Values estimated by a neural network for real and hypothetical materials (not first-principles results).

With ML-DFT (r2SCAN), we obtain for Zr3Sb4 (I4/mmm) a G of 43.7 GPa. With ML-DFT (r2SCAN), we obtain for La9U3Ta3N4 (P-3m1) a G of 31.6 GPa. Calculations on La5BiSe4 (R-3m) with ML-DFT (r2SCAN) yield a G of 33.3 GPa. Calculations on Ba3Au4As4 (C2/m) with ML-r²SCAN+rVV10 yield a G of 30.6 GPa.